compound, symmetry, theory, remark, result
Pt4Ga2Bi3, #12, ML-r2SCAN, -, plasma frequency 4.48 eV
Ba4V2O9, #2, ML-r2SCAN, -, electronic permittivity 3.53
"a-ZnO-WO3-SiO2 (24 mol% WO3 and 21 mol% SiO2, balance ZnO)", -, ML-r2SCAN, a learned potential made the glass, static dielectric constant 9.9
"a-ZnO-In2O3-WO3 (27.4 mol% In2O3 and 16.6 mol% WO3, balance ZnO)", -, ML-r2SCAN, a learned potential made the glass, static dielectric constant 16.4
amorphous Ga53S28Hf19 oxide, -, ML-r²SCAN with HSE06's shift, a learned potential made the glass; this method failed a lab check, predicted Tauc gap 5.24 eV
"β-AlGaO3/β-Al0.75In0.5Ga0.75O3 heterostructure, coherently strained to (−201)-oriented β-Al0.5In0.25Ga1.25O3", -, an ML model of a dielectric-dependent hybrid+SOC, this method failed a lab check, electron barrier from the first layer into the second -0.56 eV
HgMgS2, #160, ML-r²SCAN+rVV10, -, bulk modulus 61 GPa
BiTaO4(010) on a Ga2AsP(001) [zincblende (100)] substrate, -, ML-r²SCAN+rVV10, this method failed a lab check, work of separation 1.07 J/m²